Surrogate-model predictions

According to ML-estimated HSE06, interstitial F next to interstitial Fe in 4H-SiC (remark: shallow levels aren't counted) has a transition level above valence band (0/-1) of 2.68 eV.

According to ML-HSE06, a nearest-neighbor pair of a titanium atom occupying a gallium site and oxygen in place of one nitrogen atom in wurtzite GaN (space group P63mc) has a complex binding energy for total charge +1 of 0.24 eV.

At the estimated HSE06 level, the S_O-W_Hf complex in polar orthorhombic HfO2 shows a binding energy (positive if they attract) (S_O(0) + W_Hf(-4) → S_O–W_Hf(-4)) of 1.27 eV.